Estimated by a model fitted to DFT

surrogate r2SCAN+rVV10 predicts that fcc Co (100) covered by InBi (001) has a W_sep of 1.7 J m⁻².

surrogate r2SCAN+rVV10 gives NbSe₂ (0001) covered by WB₂ (0001) a W_sep of 2.5 J m⁻².

surrogate r2SCAN+rVV10 gives SrPd₅ (0001) covered by VRh₃ (111) a W_sep of 4.2 J m⁻².

surrogate r2SCAN+rVV10 predicts that Nb₂GaC (0001) covered by LaGa₂ (101̄1) has a W_sep of 3.2 J m⁻².